CeTa2Ga2Ni2Ir (Cm) by ML-r2SCAN => imaginary part of the interband dielectric function at 5 eV 11.3
NbMoCuIr (Pmmm) by ML-r2SCAN => imaginary part of the interband dielectric function at 5 eV 11.8
La3ThMg3PdPt4 (P-1) by ML-r2SCAN => imaginary part of the interband dielectric function at 5 eV 7.60
Zr4HfCu2Au (R-3m) by ML-r2SCAN => imaginary part of the interband dielectric function at 5 eV 8.6
Ca3Ru2Pt2 (C2/m) by ML-r2SCAN => imaginary part of the interband dielectric function at 5 eV 5.91
Ti10Si3Sb3 (P-62m) by ML-r2SCAN => imaginary part of the interband dielectric function at 5 eV 10.4
TiVCo (Imma) by ML-r2SCAN => imaginary part of the interband dielectric function at 5 eV 9.4
LaSc2Ga4 (Immm) by ML-r2SCAN => imaginary part of the interband dielectric function at 5 eV 10.6